CoCr2VO6 [R3], at 300 K
functional: ML-r2SCAN+U
frequency below which heat is carried (90%): 216 cm-1

lithium aluminum lead oxide LiAlPbO4 [I-4], at T = 300 K
functional: ML-DFT (r2SCAN)
frequency below which heat is carried (90%): 122 cm-1

Cs3Te2Cl9 [P63/mmc], at 300 K
functional: ML-r2SCAN+rVV10
frequency below which heat is carried (90%): 74.3 cm-1

barium niobium tungsten oxide Ba4Nb2WO12 [R3m], at T = 300 K
functional: ML-DFT (r2SCAN)
frequency below which heat is carried (90%): 256 cm-1

PrBS3 [Pna21], at 300 K
functional: ML-DFT (r2SCAN)
frequency below which heat is carried (90%): 99 cm-1

iron aluminum vanadium fluoride FeAlVF6 [P312], at T = 300 K
functional: ML-r2SCAN+U
frequency below which heat is carried (90%): 199 cm-1

K3PbSi3O9F [P212121], at 300 K
functional: ML-DFT (r2SCAN)
frequency below which heat is carried (90%): 323 cm-1

BaSnV2O8 [P-3], at 300 K
functional: ML-DFT (r2SCAN)
frequency below which heat is carried (90%): 385 cm-1

CuAlGeS4 [I-4], at 300 K
functional: ML-DFT (r2SCAN)
frequency below which heat is carried (90%): 76 cm-1

AgCuCdGeS4 [I-4], at 300 K
functional: ML-DFT (r2SCAN)
frequency below which heat is carried (90%): 77 cm-1

AlSiF6 [R-3], at T = 300 K
functional: ML-r2SCAN+U
frequency below which heat is carried (90%): 294 cm-1

NiPS4 [Pnma], at T = 300 K
functional: ML-r2SCAN+U
frequency below which heat is carried (90%): 142 cm-1

SrIn2Te2Se2 [Cccm], at T = 300 K
functional: ML-r2SCAN+rVV10
frequency below which heat is carried (90%): 86 cm-1

Ho2VSbO8 [I41/amd], at 300 K
functional: ML-DFT (r2SCAN)
frequency below which heat is carried (90%): 223 cm-1

Na3SnSi3O9I [P1], at 300 K
functional: ML-DFT (r2SCAN)
frequency below which heat is carried (90%): 245 cm-1

Li5ScO4 [Pmmn], at 300 K
functional: ML-DFT (r2SCAN)
frequency below which heat is carried (90%): 251 cm-1

Tl4CuSO6 [P-1], at 300 K
functional: ML-DFT (r2SCAN)
frequency below which heat is carried (90%): 197 cm-1

PbMg2TeO6 [R3], at T = 300 K
functional: ML-DFT (r2SCAN)
frequency below which heat is carried (90%): 200 cm-1

La4MnOS6 [P21/c], at 300 K
functional: ML-DFT (r2SCAN)
frequency below which heat is carried (90%): 171 cm-1

strontium nickel hafnium oxide SrNiHf2O6 [C2/c], at T = 300 K
functional: ML-r2SCAN+U
frequency below which heat is carried (90%): 177 cm-1

Cs2Ba2LiGeSb3 [P2_12_12_1], at T = 300 K
functional: ML-r2SCAN+rVV10
frequency below which heat is carried (90%): 58.2 cm-1

SnVO4F [C2/m], at 300 K
functional: ML-DFT (r2SCAN)
frequency below which heat is carried (90%): 259 cm-1

Pd(PF6)2 [I4_122], at T = 300 K
functional: ML-r2SCAN+rVV10
frequency below which heat is carried (90%): 172 cm-1

WOI4 [P4_2/n], at T = 300 K
functional: ML-r2SCAN+rVV10
frequency below which heat is carried (90%): 262 cm-1

cadmium nickel oxide CdNi4O7 [C2/c], at T = 300 K
functional: ML-DFT (r2SCAN)
frequency below which heat is carried (90%): 220 cm-1

yttrium silver tin sulfide Y3AgSnS7 [P6_3], at T = 300 K
functional: ML-r2SCAN+rVV10
frequency below which heat is carried (90%): 109 cm-1

ScInCO [R-3m], at T = 300 K
functional: ML-DFT (r2SCAN)
frequency below which heat is carried (90%): 220 cm-1

La9Hf3N7F26 [P1], at T = 300 K
functional: ML-DFT (r2SCAN)
frequency below which heat is carried (90%): 122 cm-1

beryllium bromide BeBr2 [I4_1/acd], at T = 300 K
functional: ML-r2SCAN+rVV10
frequency below which heat is carried (90%): 168 cm-1

MnAlO3(OH) [Pm], at 300 K
functional: ML-DFT (r2SCAN)
frequency below which heat is carried (90%): 299 cm-1

dysprosium yttrium oxide Dy7YO12 [I2_12_12_1], at T = 300 K
functional: ML-DFT (r2SCAN)
frequency below which heat is carried (90%): 98 cm-1

Si(SO4)2 [C2/m], at T = 300 K
functional: ML-r2SCAN+rVV10
frequency below which heat is carried (90%): 429 cm-1